Au2InSnBi(40-1) slab (C2/m, No. 12) | ML-r2SCAN | adsorption energy of C by r2SCAN: 4.37 eV